V4GeSiN2 (space group P-6m2) by ML-r2SCAN meta-GGA → cohesive energy 5.40 eV/atom
Cs3WSe4 (space group Aem2) by ML-r2SCAN+rVV10 → cohesive energy 3.73 eV/atom